Estimated by a model fitted to DFT

Q: What does ML-predicted HSE06 give for Al replacing a Zr atom paired with Hf substituting for O in Hf0.5Zr0.5O2 in hafnia's polar orthorhombic form, with Hf and Zr in alternate (001) planes?
A: The binding energy for Al_Zr(-1) + Hf_O(+2) → Al_Zr–Hf_O(+1) is 2.02 eV.

Q: What does surrogate HSE06 give for the Ba-on-Zn substitution and the Hf_Zn substitutional defect on neighbouring sites in wurtzite ZnO in P63mc?
A: The binding energy (positive if they attract) (Fermi level at mid-gap) is 0.13 eV.